Machine-learning estimates, not calculations

crystal  theory  remark  separation work [J m⁻²]
P21/c MoO2(010) on Cmcm LaRh(010)  surrogate r2SCAN+rVV10  -  1.9
Fm-3m Co(110) on a P212121 Ag2SiO3(001) substrate  surrogate r2SCAN+rVV10  this method failed a lab check: work of separation  2.2